Neural-network predictions for real and hypothetical materials:

formula & symmetry & functional & result \\
\hline
tetragonal CuAsO$_{4}$ & I$\bar{4}$ & ML-HSE06 & high-frequency dielectric constant 4.7 \\
monoclinic NbSeBr$_{3}$ & P2/c & ML-HSE06 & high-frequency dielectric constant 5.0 \\
monoclinic B$_{7}$O$_{6}$N$_{3}$ & Cm & ML-r2SCAN & r2SCAN electronic dielectric constant 2.8 \\
Hf2ZrCo2Se6S2 & P-1 & ML-HSE06 & high-frequency dielectric constant 10 \\
rhombohedral LiInS$_{2}$ & R$\bar{3}$m & ML-r²SCANh & high-frequency dielectric constant 5.8 \\
tetragonal Al$_{2}$CS & I$\bar{4}$2d & ML-HSE06 & high-frequency dielectric constant 6.0 \\
Sr2NdNbPtO8 & P-1 & ML-HSE06 & high-frequency dielectric constant 4.9 \\
triclinic Ti$_{2}$Ta$_{3}$V$_{3}$O$_{16}$ & P1 & ML-HSE06, on the structure from r²SCAN & high-frequency dielectric constant 5.1 \\